Estimates for ideal, clean interfaces

- TiGa$_3$(001)/TiRe(100) interface: estimated r2SCAN+rVV10 work of separation 4.7 J/m^2
- MgBe$_2$N$_2$(0001)/CdP$_2$(110) interface: estimated r2SCAN+rVV10 work of separation 0.5 J/m^2
- Immm Na2PtO2(010) on P4/nmm PbClF(001): estimated r2SCAN+rVV10 work of separation 0.7 J/m^2
- bcc W(111)/Sr$_3$As$_4$(010) interface: estimated r2SCAN+rVV10 (remark: this method failed a lab check: work of separation) work of separation 2.4 J/m^2